Surrogate-model predictions

quartz (SiO2) in P3221, P on O's site next to interstitial O by estimated HSE06 (remark: shallow levels aren't counted) => location of ε(0/-1) above the valence band edge 4.72 eV
m-HfO2, complex of Mo substituting for Hf and a Cu interstitial by surrogate HSE06 => stabilization energy of the pair in Mo_Hf(-1) + Cu_i(-1) → Mo_Hf–Cu_i(-2) 0.53 eV
wurtzite GaN, nearest-neighbor pair of substitutional Y on the Ga sublattice and an In_Ga substitution by estimated HSE06 => E_B (neutral) -0.05 eV
zinc-blende AlAs in F-43m, Sr_Al-Co_i pair by ML-estimated HSE06 => equilibrium binding energy at the valence band's top 0.07 eV
zinc-blende SiGe, Co on Ge's site next to interstitial F, an ordered alloy by ML-HSE06 (remark: shallow levels aren't counted) => ε(+1/0) above the valence band maximum 0.25 eV
Ga2O3 in C2/m, P on O moving with a neighbouring V_O [+1], β-phase by ML-estimated r2SCAN => migration energy 2.47 eV
sapphire (Al2O3), extra H atom between lattice sites paired with one Sb atom in place of a host Al atom at nearest-neighbour distance by estimated HSE06 (remark: shallow levels aren't counted) => transition level above valence band (+3/+1) 3.64 eV
cubic BN, Li replacing a B atom paired with substitutional P on the N sublattice by estimated HSE06 (remark: shallow levels aren't counted) => ε(+2/+1) referenced to the valence band edge 1.2 eV
HfSiO4 in I41/amd, La in place of one Hf atom paired with N substituting for O by ML-predicted HSE06 (remark: shallow levels aren't counted) => E(+4/+3) − E_VBM 1.18 eV
bulk 2H-WS2, Mo_W-Re_W pair by ML-predicted HSE06 (remark: shallow levels aren't counted) => 0/-1 level relative to the VBM 1.51 eV
β-Si3N4, nearest-neighbor pair of an extra, interstitial lithium atom and magnesium on the silicon site by surrogate HSE06 (remark: shallow levels aren't counted) => thermodynamic -1/-3 level above the valence band 5.76 eV
wurtzite BeO, Mo_Be-Zr_Be complex by ML-HSE06 => reaction energy gain for Mo_Be(+2) + Zr_Be(+2) → Mo_Be–Zr_Be(+4) -2.41 eV
HfZrO4 in Pc, nearest-neighbour configuration of one Al atom in place of a host Zr atom and the Mg-on-Zr substitution, an ordered alloy by ML-estimated HSE06 (remark: shallow levels aren't counted) => -1/-3 charge-state transition energy above the VBM 1.74 eV
wurtzite ZnO in P63mc, Be at an interstitial site and the Li-on-Zn substitution on neighbouring sites by ML-estimated HSE06 => binding energy in the neutral charge state 4.26 eV
InGaZnO4 in P2/m, Ag on Ga's site next to Sn on Zn's site, an ordered alloy by surrogate HSE06 => binding energy for Ag_Ga(-1) + Sn_Zn(+2) → Ag_Ga–Sn_Zn(+1) 0.87 eV
4H-SiC in P63mc, complex of an Al_C substitution and substitutional iron on the carbon sublattice by ML-HSE06 (remark: shallow levels aren't counted) => thermodynamic charge transition level (+2/+1) from the valence band 0.51 eV